Estimated by a model fitted to DFT

{"formula": "ZnTe(110) [F-43m]/InF3(10-14) [R-3c]", "xc": "ML-estimated r2SCAN+rVV10", "work of separation (WoS) [J/m²]": 0.84}
{"formula": "Cu3VSe4(110) [P-43m]/Bi2Al4O9(010) [Pbam]", "xc": "ML-estimated r2SCAN+rVV10", "work of separation (WoS) [J/m²]": 0.85}
{"formula": "Pm-3m BaNbO3(100) on Pm-3m LaPb3(110)", "xc": "ML-estimated r2SCAN+rVV10", "work of separation (WoS) [J/m²]": 1.51}
{"formula": "LaCuO3(01-12) [R-3c]/Cu6Sn5(001) [C2/c]", "xc": "ML-estimated r2SCAN+rVV10", "work of separation (WoS) [J/m²]": 2.77}
{"formula": "LaYO3(001) [Pnma]/Ho2O3(110) [Ia-3]", "xc": "ML-estimated r2SCAN+rVV10", "work of separation (WoS) [J/m²]": 1.67}
{"formula": "PtTe2(0001) [P-3m1]/Zr2Se(100) [Pnnm]", "xc": "ML-estimated r2SCAN+rVV10", "work of separation (WoS) [J/m²]": 1.18}
{"formula": "Hf(0001) on CaWO4(001) (scheelite structure)", "xc": "ML-estimated r2SCAN+rVV10", "remark": "this method failed a lab check: a work of adhesion's change between two substrates", "interfacial cleavage energy [J/m²]": 2.16}
{"formula": "Ru7B3(10-10) [P63mc]/GeTe(11-20) [R3m]", "xc": "ML-estimated r2SCAN+rVV10", "remark": "this method failed a lab check: work of separation", "work of separation (WoS) [J/m²]": 2.38}